Estimates for ideal, clean interfaces

According to ML-r²SCAN+rVV10, tetragonal NbP(001) on hcp Lu(0001) has a work of separation of 3.9 J/m².

According to ML-r²SCAN+rVV10, Ga(010) on VSi2(0001) (C40 structure) (remark: this method has passed no lab check, and failed one on pairs that react) has a work of separation of 2.27 J/m².

According to ML-r²SCAN+rVV10, P4/mbm Hf3Ge2(100) on Pm-3m TiRu(111) has a work of separation of 4.52 J/m².

According to ML-r²SCAN+rVV10, tetragonal TaO$_{2}$(110) on cubic CuCl(110) (remark: this method failed a lab check: work of separation) has a work of separation of 0.56 J/m².